Output of a DFT surrogate for real and hypothetical materials.

PbTc(NdO3)2 (space group R-3) by ML-HSE => birefringence Δn 0.069
Ag3TeF (space group R3) by ML-HSE => birefringence Δn 0.063